Surrogate-model predictions

With estimated HSE06, we obtain for Ti migration by the vacancy mechanism in BAs (F-43m) (zinc-blende, on B's site, paired with a vacancy of B, charge 0) a migration barrier of 4.02 eV.

With ML-HSE06, we obtain for an interstitial Mn atom adjacent to an interstitial Li atom in monoclinic hafnia a binding energy (positive if they attract) (between neutral defects) of 1.53 eV.

Calculations on Sr substituting for Al adjacent to As substituting for O in alpha-aluminum oxide (R3̄c, #167) with surrogate HSE06 (remark: shallow levels aren't counted) yield a transition level below conduction band (+4/+2) of 6.55 eV.

With estimated HSE06, we obtain for a vacant O site adjacent to Y substituting for Mg in magnesia (MgO) a binding energy (positive if they attract) (between neutral defects) of 0.91 eV.

With ML-r2SCAN, we obtain for S interstitial migration in wurtzite beryllia (neutral) a migration barrier of 1.4 eV.

With ML-predicted r2SCAN, we obtain for C migration by the interstitial mechanism in Y3Al5O12 (Ia-3d) (garnet, charge 0) a migration barrier of 1.41 eV.

With ML-predicted HSE06, we obtain for Zn substituting for Ga adjacent to Mo substituting for Ga in gallium(III) nitride (GaN) a binding energy (positive if they attract) (between neutral defects) of 2.75 eV.

Calculations on Ta substituting for Al adjacent to Ca substituting for Al in aluminum nitride (AlN) with ML-predicted HSE06 yield a binding energy (positive if they attract) (Ca_Al(0) + Ta_Al(+2) → Ca_Al–Ta_Al(+2)) of 0.37 eV.

Calculations on Sb substituting for Si adjacent to Hf substituting for Si in low quartz (silicon dioxide) with ML-HSE06 (remark: shallow levels aren't counted) yield a transition level above valence band (+1/-1) of 4.53 eV.

Calculations on an interstitial F atom adjacent to a K substitutional in cubic diamond (carbon) with surrogate HSE06 yield a binding energy (positive if they attract) (K_C(0) + F_i(-1) → K_C–F_i(-1)) of 2.81 eV.

With estimated HSE06, we obtain for Ta substituting for Sn adjacent to N substituting for O in α-stannous oxide a binding energy (positive if they attract) (N_O(-1) + Ta_Sn(+1) → N_O–Ta_Sn(0)) of 0.43 eV.

Calculations on As interstitial migration in rhombohedral LAO (+3 charge state) with ML-HSE06 yield a migration barrier of 1.77 eV.

Calculations on Na substituting for Sr adjacent to Cl substituting for O in tetragonal STO with ML-predicted HSE06 yield a binding energy (positive if they attract) (between neutral defects) of 3.23 eV.

Calculations on Ge on Y's site next to P on O's site in cubic Y2O3 (Ia-3) with ML-estimated HSE06 (remark: shallow levels aren't counted) yield a transition level above valence band (+2/0) of 2.46 eV.

Calculations on Ni migration by the interstitial mechanism in SiC (P63mc) (4H, charge +1) with surrogate r2SCAN yield a migration barrier of 1.59 eV.

Calculations on Sc on In's site next to interstitial F in zinc-blende InP (F-43m) with surrogate HSE06 (remark: shallow levels aren't counted) yield a transition level above valence band (+1/-1) of 0.36 eV.

Calculations on F interstitial migration in rutile titania (-1 charge state) with ML-r2SCAN yield a migration barrier of 0.36 eV.

With ML-predicted HSE06, we obtain for P interstitial migration in bulk 2H-molybdenum disulphide (+5 charge state) a migration barrier of 1.76 eV.

With surrogate r2SCAN, we obtain for Nb migration by the interstitial mechanism in Si (Fd-3m) (diamond-cubic, charge +2) a migration barrier of 2.15 eV.

With ML-predicted HSE06, we obtain for Re substituting for In adjacent to Hf substituting for In in bixbyite indium(III) oxide (Ia3̄, #206) (remark: shallow levels aren't counted) a transition level above valence band (+3/+2) of 1.97 eV.

With ML-estimated HSE06, we obtain for Al substituting for Ga adjacent to Ag substituting for Ga in monoclinic gallium(III) oxide a binding energy (positive if they attract) (Ag_Ga(0) + Al_Ga(0) → Ag_Ga–Al_Ga(0)) of 0.07 eV.

Calculations on Ti substituting for Zn adjacent to As substituting for O in zinc(II) oxide (ZnO) with ML-predicted HSE06 (remark: shallow levels aren't counted) yield a transition level above valence band (+2/+1) of 0.44 eV.

With surrogate r2SCAN, we obtain for vacancy-mediated As diffusion on the Mo sublattice in molybdenum (Mo) a migration barrier of 1.56 eV.

With ML-predicted HSE06, we obtain for Br on O's site next to La on Zr's site in HfZrO4 (Pc) (an ordered alloy) a binding energy (positive if they attract) (Br_O(+3) + La_Zr(+1) → Br_O–La_Zr(+4)) of 0.73 eV.